crystal & space group & system & functional & ionization potential (IP) [eV] \\
\hline
monoclinic silver zinc phosphate (AgZnPO$_4$) & No. 14 & (11$\bar{1}$) slab, from the bulk band edges & ML-r2SCAN & 6.56 \\